Task: estimate the ML-r2SCAN meta-GGA result for the (221) surface of VWMn2 in Fm-3m.
Answer: specific surface energy 2.79 J m⁻²

Q: What does ML-r2SCAN meta-GGA give for an orthorhombic Ruddlesden–Popper La4Ni3O10(0 0 1) slab in Cmce, orthorhombic?
A: The work function φ is 4.96 eV.

Q: What does ML-r2SCAN on a learned potential's paths give for aluminum vacancy diffusion in Al12MgAg5 in Immm, orthorhombic (path: the easiest)?
A: The E_mig is 0.56 eV.

Q: What does ML-r2SCAN+U+rVV10 and HSE06 give for Na3VCl6 in C2, monoclinic?
A: The ε(0) is 5.59.

Task: estimate the ML-r2SCAN with hybrid band edges result for the GaAs/amorphous Sc0.8Ga0.2O1.5 interface (remark: a learned potential made the glass; this method failed a lab check).
Answer: electron barrier height 1.79 eV

Q: What does ML-r2SCAN with hybrid band edges give for the GaN/amorphous GaO0.33N0.78 interface (remark: a learned potential made the glass; this method failed a lab check)?
A: The electron barrier height is 0.00 eV.

Q: What does ML-r2SCAN+rVV10 with HSE06 band edges give for Ti(0001) on CaWO4(001) (scheelite structure)?
A: The n-type Schottky barrier is 1.05 eV.

Q: What does ML-r2SCAN meta-GGA give for Sr6La6Sn4SNO2 in I4mm?
A: The B_0 is 53 GPa.

Task: estimate the ML-r2SCAN with HSE06 band edges result for Ca2In/Si (111) (remark: this method failed a lab check).
Answer: n-type Schottky barrier 0.45 eV

Q: What does ML-r2SCAN+rVV10 give for Mg2SrS3 in R3, rhombohedral?
A: The r2SCAN-BTE orientationally averaged lattice thermal conductivity at 300 K in the isotopically pure limit is 3.2 W/m-K.

Task: estimate the ML-r2SCANh result for NaErGe2O6 in Pmn21, orthorhombic (remark: without LO-TO splitting).
Answer: highest phonon wavenumber at q = 0 (without LO–TO splitting) 820 cm^-1

Task: estimate the ML-r2SCAN meta-GGA result for crystalline RuAlC2 on amorphous HfSiO4 (remark: a learned potential made the glass).
Answer: unrelaxed work of separation 1.67 J m⁻²

Q: What does ML-r2SCAN meta-GGA give for Zr5Ge3/diamond (110)?
A: The γ_int is 3.68 J m⁻².

Task: estimate the ML model of a dielectric-dependent hybrid + SOC result for the β-(AlxGa1−x)2O3 (x = 0.125)/β-Ga2O3 heterojunction grown on β-Al0.75Ga1.25O3(001) (remark: this method failed a lab check).
Answer: conduction band offset E_c(β-Ga2O3) − E_c(β-Al0.25Ga1.75O3) -0.20 eV

Task: estimate the ML-r2SCAN+rVV10 with HSE06 band edges result for 1L ZrS2 supported on Mo (111) (remark: this method failed a lab check).
Answer: n-type Schottky barrier 0.53 eV

Task: estimate the ML-r2SCAN meta-GGA result for TiPd12Au3 in P4/mmm, tetragonal.
Answer: estimated energy gap 0.00 eV

Task: estimate the ML-r2SCAN+U result for Ni(TeO3)2 in I-4, tetragonal.
Answer: electronic part of the relative permittivity (ε_el) 4.71

Q: What does ML-r2SCAN meta-GGA give for a Cs2SnMn3O9(10-11) slab in P63/m, hexagonal?
A: The VBM depth below vacuum is 4.58 eV.

Q: What does ML-RPBE give for a CdGa2SiP4(2 1 0) slab in Pmn21, orthorhombic?
A: The E_ads(N) from RPBE is 0.80 eV.

Task: estimate the ML-HSE06 + SOC result for the GaAs/Al0.375Ga0.625As0.6875P0.3125 heterojunction grown on Al0.5Ga0.5P(001) (remark: this method failed a lab check).
Answer: conduction band offset E_c(Al0.375Ga0.625As0.6875P0.3125) − E_c(GaAs) -0.11 eV

Task: estimate the ML-r2SCAN+rVV10 result for 1L PtSe2 supported on Zn (0001).
Answer: unrelaxed work of separation W_sep 0.57 J m⁻²

Task: estimate the ML-r2SCAN+rVV10 with HSE06 band edges result for the Th (100)/AlN (11-20) interface (remark: this method failed a lab check).
Answer: n-type Schottky barrier 2.51 eV

Task: estimate the ML-G0W0 with spin-orbit coupling result for Ti2Mo2SeS7 in Pmma, orthorhombic.
Answer: estimated energy gap 0.85 eV

Task: estimate the ML-r2SCAN meta-GGA result for Ti8Sn3ON4 in R-3m, rhombohedral.
Answer: estimated energy gap 0.00 eV

Task: estimate the ML model of a learned potential result for amorphous Sb78As22 oxide.
Answer: mass density (ρ) 4.29 g/cm³

Task: estimate the ML-r2SCAN meta-GGA result for the (111) surface of Li2AuTl in F-43m.
Answer: specific surface energy 0.58 J m⁻²

Task: estimate the ML model of the study of adsorption in HSE06+D4 (starting from r2SCAN's structures) result for a Zr7Ta8VC16(0 0 1) slab in P-1, triclinic.
Answer: HSE06-D4 adsorption energy of NH3 -0.97 eV

Task: estimate the ML model of the study of adsorption in HSE06+D4 (starting from r2SCAN's structures) result for a Na15Ge4(1 1 0) slab in I-43d, cubic.
Answer: HSE06+D4 adsorption energy of sulfur -2.38 eV

Q: What does ML-r2SCAN+rVV10 give for a Li3Ag3W2O6F6(0001) slab in R-3, rhombohedral?
A: The VBM depth below vacuum is 5.97 eV.

Task: estimate the ML-r2SCAN+D3 result for melt-quenched amorphous SiCTeSe (atomic ratio Si:C:Te:Se = 6:34:7:53) (remark: a learned potential made the glass).
Answer: estimated E_gap (excl. tail states) 1.85 eV

Task: estimate the ML-r2SCAN meta-GGA result for Li3AcSc2SeS2O15 in P21/c.
Answer: CBM effective mass 5.6 m0

Task: estimate the ML-DD-RSH-CAM result for a calcium-on-germanium antisite defect (Ca_{Ge}) in Ca5Ge3O11 in P-1, triclinic (remark: further charges may be stable).
Answer: (1−/0) level relative to the valence band maximum 3.31 eV